Estimated by a model fitted to DFT

| Formula | Functional | Remark | W_sep [J/m²] |
|---|---|---|---|
| Mo5Ge3(100) on a HfH2(112) substrate | surrogate r²SCAN+rVV10 | - | 2.31 |
| TaGe2(10-11) on a TaO2(100) substrate | surrogate r²SCAN+rVV10 | - | 1.54 |
| CdF2(110) covered by Cr(110) | surrogate r²SCAN+rVV10 | this method failed a lab check: a work of adhesion's change between two substrates | 2.32 |
| Nb(110) on a RuGa2(111) substrate | surrogate r²SCAN+rVV10 | this method failed a lab check: work of separation | 3.26 |